ML-r2SCAN gives V3SiC2 (#194) an E_f of -0.56 eV/atom.

ML-r2SCAN+rVV10 with HSE06 band edges gives 1L ZrNCl on a ZrSiTe electrode (remark: this method failed a lab check) an electron barrier height of 0.34 eV.

ML-r2SCAN+rVV10 with HSE06 band edges predicts that 1L BiOBr on an Os(0001) electrode (remark: this method failed a lab check) has an electron barrier height of -0.36 eV.

ML-r2SCAN predicts that Zr and Pd on each other's sites in ZrFePd6 (P4/mmm) (charge: 0) has a close anti-site pair energy of 1.59 eV.

ML-r2SCAN gives Sc5SeS5 (#64) a bulk modulus K of 88 GPa.

ML-r2SCAN gives a (111)-oriented Fe2SiSe4 surface (#70) an ionization energy of 5.01 eV.

an ML model of a dielectric-dependent hybrid + SOC predicts that the SrSnO3/Pb0.5Ba0.5SnO3 heterojunction, coherently strained to (001)-oriented CaZrO3 (remark: this method failed a lab check) has a CBO (Ba0.5Pb0.5SnO3 − SrSnO3) of -0.59 eV.

ML-r2SCAN+D3 predicts that MgAsS glass (atomic ratio Mg:As:S = 25:38:37) (remark: a learned potential made the glass) has a per-atom formation energy of -0.66 eV/atom.

ML-HSE06 + SOC predicts that the In0.5Al0.125Ga0.375Sb/Ga0.5625In0.4375Sb heterojunction, coherently strained to (001)-oriented In0.3125Ga0.6875Sb (remark: this method failed a lab check) has a VBO (In0.5Al0.125Ga0.375Sb − In0.4375Ga0.5625Sb) of -0.04 eV.

ML-r2SCAN+rVV10 gives Sc4RhAl12 (Im-3m) a bulk modulus K of 100 GPa.

ML-r2SCAN+rVV10 predicts that Rb2TiSe3 (#63) (calculated at 300 K) has a lattice contribution to thermal conductivity in the isotopically pure limit of 0.73 W m⁻¹ K⁻¹.

ML-r2SCAN predicts that NbAl10 (#227) has a shear elastic modulus of 48.8 GPa.

ML-r2SCAN gives Sc3IF8 (#45) (calculated at 300 K) a lattice contribution to thermal conductivity in the isotopically pure limit of 2.15 W m⁻¹ K⁻¹.

ML-r2SCAN+rVV10 with HSE06 band edges predicts that Pmc21 AlInN2(100) [wurtzite (11-20)] on I-42d CuGaS2(103) has a VBO (AlInN2 − CuGaS2) of -0.76 eV.

ML-RPBE predicts that a (111)-oriented Ti3Ru3PtAlP4 surface (#6) has a DFT-RPBE adsorption energy E_ads of N of -0.78 eV.

ML-r2SCAN and r2SCAN+rVV10 gives Cs3B2Br9 (#164) a static dielectric constant ε_0 of 5.31.

ML-r2SCAN+U gives a (201)-oriented BaCuO2 surface (#5) (from the bulk band edges) an ionization energy of 3.71 eV.

ML-HSE06 + SOC gives the InP0.6875As0.3125/In0.1875Al0.8125As0.3125Sb0.6875 heterojunction, coherently strained to (001)-oriented GaSb (remark: this method failed a lab check) a CBO (In0.1875Al0.8125As0.3125Sb0.6875 − InAs0.3125P0.6875) of 1.02 eV.

ML-r2SCAN+rVV10 with HSE06 band edges gives cubic TiC(100) on a hexagonal Al5C3N(0001) substrate (remark: this method failed a lab check) an electron barrier height of 1.24 eV.

ML-r2SCAN gives Zn18.5Ta10.2Ti9.1O62.2 glass (remark: a learned potential made the glass) a static dielectric constant of 19.4.

ML-r2SCAN gives Y3NiHfN5 (#2) (calculated at 300 K) a lattice contribution to thermal conductivity in the isotopically pure limit of 6.2 W m⁻¹ K⁻¹.

ML-r2SCAN predicts that a Sb3Ru/ZrO2 gate stack, with 2 interfacial O atoms per nm² (remark: a learned potential made the glass; this method failed a lab check) has a gate electrode EWF of 4.84 eV.

ML-r2SCAN+rVV10 gives cubic LaSe(100) on rhombohedral Pd20Te7(11-20) (remark: this method failed a lab check) an ideal work of separation (W_sep) of 2.05 J/m^2.

ML-r2SCAN predicts that a (110)-oriented HfPd7Au4 surface (#2) has a work function of 4.93 eV.

ML-r2SCAN gives Na2Pa2Ta2O11 (#15) an ε_∞ of 4.36.

ML-r2SCAN predicts that the (0001) surface of La2Si3Pt3Au (P6/mmm) has a work function of 4.01 eV.

ML-r2SCAN+rVV10 predicts that C14H18CdO12S2 (#2) has a conduction-band effective mass of 5.0 m_e.

ML-r2SCAN predicts that amorphous Si50K32Al18 oxide (remark: a learned potential made the glass) has a static dielectric constant of 5.87.

an ML model of a dielectric-dependent hybrid + SOC predicts that the Pb0.5Sr0.5HfO3/BiYO3 heterojunction, coherently strained to (001)-oriented Sr0.5Ca0.5HfO3 (remark: this method failed a lab check) has a VBO (Sr0.5Pb0.5HfO3 − BiYO3) of -0.31 eV.

ML-r2SCAN predicts that SrCaSi4N4 (#11) has an estimated E_gap of 1.11 eV.

ML-r2SCAN+rVV10 predicts that SnTeSe glass (atomic ratio Sn:Te:Se = 38:17:45) (remark: a learned potential made the glass) has an energy of formation ΔE_f of -0.23 eV/atom.

ML-r2SCAN+rVV10 gives a neutral Cl monovacancy (V_Cl) in BeHf4Se2Cl12 (#2) (chlorine chemical potential at its upper limit) a formation energy E_f of 4.43 eV.